Calculated results with some random noise added

zinc-blende AsGa, B substitutional on Ga next to the As vacancy; approximate hybrid DFT (HSE06) (remark: the host may rearrange around B_Ga–v_As(-1); B_Ga–v_As can rearrange into a lower defect; v_As can rearrange into a lower defect); binding energy for B$_\text{Ga}^{0}$ + V$_\text{As}^{-1}$ ⇌ (B$_\text{Ga}$-V$_\text{As}$)$^{-1}$ (energy released on pairing) -0.5 eV
c-Si, substitutional Al dopant next to the Fe interstitial; approximate hybrid DFT (HSE06); binding energy for Al$_\text{Si}^{-1}$ + Fe$_\text{i}^{+1}$ + h⁺ ⇌ (Al$_\text{Si}$-Fe$_\text{i}$)$^{+1}$ (energy released on pairing) 0.49 eV
tetragonal HfO$_4$Si (I4$_1$/amd), Y substitutional on Hf next to the H interstitial; approximate hybrid DFT (HSE06); binding energy for neutral pair from neutral constituents (energy released on pairing) 6.2 eV
rhombohedral LiO$_3$Ta, As hopping between interstitial positions, q = +5; approximate DFT (r2SCAN) (remark: The lowest form's or the saddle's largest moves, in the smaller cell and then in HSE06, add up to over 0.8 Å, so HSE06's value is less sure); migration energy (E$_m$) for three-dimensional transport 2.93 eV
alpha-quartz GeO2 (P3121), P on Ge's site next to Y on Ge's site; approximate hybrid DFT (HSE06) (remark: Y_Ge can rearrange into a lower defect); binding energy for P$_\text{Ge}^{+1}$ + Y$_\text{Ge}^{0}$ ⇌ (P$_\text{Ge}$-Y$_\text{Ge}$)$^{+1}$ (energy released on pairing) 1.13 eV
monoclinic HfO2 (P21/c), Si on Hf's site next to a vacancy of O; approximate hybrid DFT (HSE06); (0/-1) charge transition level above the VBM 5.07 eV
diamond-cubic Ge, In–vacancy pair moving on the Ge sublattice, q = -1; approximate DFT (r2SCAN) (remark: At the lowest form or the saddle a carrier is only weakly bound, and spreads over much of the supercell); migration energy (E$_m$) for three-dimensional transport 1.48 eV
α-Al$_2$O$_3$ (R-3c), C substitutional on Al next to a Zn substitutional on Al; approximate hybrid DFT (HSE06); (+2/+1) charge transition level below the CBM 7.99 eV
wurtzite GaN, C substitutional on N next to a C substitutional on N; approximate hybrid DFT (HSE06) (remark: C_N–C_N(+4) may not be converged; the host may rearrange around C_N–C_N(+4); the host may rearrange around C_N(+3)); binding energy for C$_\text{N}^{+1}$ + C$_\text{N}^{+3}$ ⇌ (C$_\text{N}$-C$_\text{N}$)$^{+4}$ (energy released on pairing) 3.07 eV
α-quartz O$_2$Si, Mg substitutional on Si next to the Na interstitial; approximate hybrid DFT (HSE06); binding energy for Mg$_\text{Si}^{-1}$ + Na$_\text{i}^{+1}$ ⇌ (Mg$_\text{Si}$-Na$_\text{i}$)$^{0}$ (energy released on pairing) 1.53 eV
4H-CSi, vanadium substitutional on Si next to the Si vacancy; approximate hybrid DFT (HSE06) (remark: vanadium_Si–v_Si(0) can rearrange into a lower defect; vanadium_Si–v_Si can rearrange into a lower defect; v_Si can rearrange into a lower defect); binding energy for neutral pair from neutral constituents (energy released on pairing) 0.33 eV
wurtzite ZnO (P63mc), Ag on Zn's site next to Na on Zn's site; approximate hybrid DFT (HSE06); (0/-1) charge transition level above the VBM 0.95 eV
β-N$_4$Si$_3$ (P6$_3$/m), Hf substitutional on Si next to a Mg substitutional on Si; approximate hybrid DFT (HSE06) (remark: the host may rearrange around Hf_Si–Mg_Si(+1)); (+1/0) charge transition level above the VBM -0.13 eV
monoclinic ZrO2 (P21/c), Ca on Zr's site next to interstitial H; approximate hybrid DFT (HSE06) (remark: the host may rearrange around Ca_Zr–H_i(+1)); (+1/-1) charge transition level above the VBM 0.72 eV
cubic In$_2$O$_3$, Hf substitutional on In next to a Zn substitutional on In; approximate hybrid DFT (HSE06) (remark: the host may rearrange around Zn_In(+1)); binding energy for Fermi level at the host's own trapped hole's level (energy released on pairing) -0.41 eV
wurtzite AlN (P6$_3$mc), Ge substitutional on Al next to a Sc substitutional on Al; approximate hybrid DFT (HSE06) (remark: some electrons of Ge_Al–Sc_Al(-2) may be the host's own); binding energy for Ge$_\text{Al}^{-1}$ + Sc$_\text{Al}^{0}$ + e⁻ ⇌ (Ge$_\text{Al}$-Sc$_\text{Al}$)$^{-2}$ (energy released on pairing) -0.16 eV
beta-Ga$_2$O$_3$ (C2/m), Ca substitutional on Ga next to a Ga interstitial; approximate hybrid DFT (HSE06); binding energy for E$_F$ = E$_v$ + E$_g$/2 (energy released on pairing) 1.81 eV
LaAlO3 (R-3c), Ag migration by the interstitial mechanism, rhombohedral, charge +1; approximate DFT (r2SCAN); migration energy (E$_m$) for three-dimensional transport 1.28 eV
2H-Se$_2$W, Cl substitutional on Se next to the H interstitial; approximate hybrid DFT (HSE06); binding energy for Cl$_\text{Se}^{0}$ + H$_\text{i}^{0}$ + e⁻ ⇌ (Cl$_\text{Se}$-H$_\text{i}$)$^{-1}$ (energy released on pairing) 0.76 eV
HfZrO4 (Pc), La on Zr's site next to N on O's site, an ordered alloy; approximate hybrid DFT (HSE06); binding energy for La$_\text{Zr}^{-1}$ + N$_\text{O}^{+2}$ ⇌ (La$_\text{Zr}$-N$_\text{O}$)$^{+1}$ (energy released on pairing) 0.62 eV
rutile O$_2$Ti (P4$_2$/mnm), Ti vacancy next to the H interstitial; approximate hybrid DFT (HSE06) (remark: sensitive to the host's soft mode); binding energy for V$_\text{Ti}^{-4}$ + H$_\text{i}^{+1}$ ⇌ (V$_\text{Ti}$-H$_\text{i}$)$^{-3}$ (energy released on pairing) 0.67 eV
rutile O$_2$Sn (P4$_2$/mnm), F substitutional on O next to a N substitutional on O; approximate hybrid DFT (HSE06) (remark: F_O–N_O(+6) can rearrange into a lower defect; F_O–N_O(+6) may not be converged; F_O–N_O(+5) may not be converged; the host may rearrange around F_O–N_O(+5); the host may rearrange around F_O–N_O(+6)); (+6/+5) charge transition level above the VBM 0.6 eV
zinc-blende InP (F-43m), Si substitutional on In next to a Zn substitutional on In; approximate hybrid DFT (HSE06); binding energy for neutral pair from neutral constituents (energy released on pairing) 1.15 eV